Estimates, from a fitted model

# ML-estimated band gap [eV]; ML-estimated formation enthalpy [eV/atom]
RbBaP0.92As0.08O4 | 6.61, -2.9
Sr5Fe5O14 | 1.02, -2.3
SrLaAl2.4Ga0.6O7 | 5.68, -3.4
Ni3Mo2SO11 (space group #2) | 2.38, -1.6
S2As2O7 | 5.11, -1.3
Mn0.99Co0.01PS3 | 2.94, -0.70
Mn0.94Ba0.06F2 | 8.65, -3.0
NaLa3O6 | 4.24, -3.2
CsLa0.04Ce0.96S2 | 2.57, -2.1
Rb2NaTbCl6 | 6.56, -2.4
K0.97Rb0.03IO4 | 3.59, -0.77
Cs2MgGe3S8 | 3.16, -1.0
Sr3HfTi2O9 | 3.32, -3.5
CdCu2SiS1.2O2.8 | 2.34, -1.4
CdTe0.9N0.1 | 1.12, -0.41
AlSiAgO4 | 4.51, -2.6
InSb0.47As0.53 | 0.13, -0.20
Ca0.7Ba0.3GeP2 (space group I-42d) | 1.60, -0.67
Bi2S1.39O1.61 | 1.25, -0.9
Gd2IrMnO6 | 0.72, -2.6
Ba(TlO)2 | 2.33, -1.6
BaMgCdN1.3As0.7 | 1.09, -0.67
ZnCu1.4Ni0.6O3 | 1.61, -1.2
Ca0.25Sr0.75Ge2O5 | 4.83, -2.4